Estimated by a model fitted to DFT

1. hexagonal La2O3, Se substituting for O as a nearest neighbour of As at a site normally held by O: surrogate HSE06 (remark: shallow levels aren't counted) transition level above valence band (0/-1) 2.91 eV
2. 4H-SiC (P63mc), substitutional F on the Si site paired with substitutional S on the C site at nearest-neighbour distance: surrogate HSE06 binding energy with pair and constituents neutral 4.53 eV
3. polar orthorhombic HfO2, complex of Te substituting for O and substitutional Sc on the Hf site at nearest-neighbour separation: ML-estimated HSE06 fixed-charge binding energy for Sc_Hf(-1) + Te_O(-2) → Sc_Hf–Te_O(-3) 0.21 eV
4. monoclinic ZrO2, nearest-neighbour pair of Fe on the Zr sublattice and Ge substituting for Zr: ML-predicted HSE06 binding energy (positive if they attract) (Fermi level at the conduction band's bottom) -0.46 eV
5. zinc-blende ZnSe, Cu_Zn-Y_Zn pair: ML-predicted HSE06 binding energy (positive if they attract) (Cu_Zn(0) + Y_Zn(+1) → Cu_Zn–Y_Zn(+1)) 0.16 eV
6. hafnon, HfSiO4, nearest-neighbor pair of niobium substituting for silicon and fluorine on the oxygen site: surrogate HSE06 (remark: shallow levels aren't counted) +2/+1 charge-state transition energy above the VBM 4.02 eV
7. α-quartz SiO2, Be on Si's site next to interstitial H: ML-estimated HSE06 binding energy (positive if they attract) (Be_Si(0) + H_i(+1) → Be_Si–H_i(+1)) 1.31 eV
8. bixbyite Y2O3, Ba_Y-Cl_O complex: ML-predicted HSE06 binding energy with the Fermi level at the conduction band's bottom 0.16 eV
9. wurtzite ZnO, substitutional Mn on the Zn sublattice diffusing with a Zn vacancy carrying total charge 0: ML-estimated HSE06 rate-limiting migration barrier 1.45 eV
10. In2O3 (Ia-3), Bi in interstitial configuration in the +1 charge state, bixbyite: surrogate r2SCAN migration barrier 1.49 eV
11. β-Ga2O3 (C2/m), La on the Ga site paired with an extra, interstitial Fe atom: ML-predicted HSE06 binding energy (positive if they attract) (La_Ga(0) + Fe_i(+2) → La_Ga–Fe_i(+2)) 0.14 eV
12. wurtzite GaN, Zr atom occupying a Ga site beside a Ca_Ga substitution: ML-estimated HSE06 E_B (neutral) 3.27 eV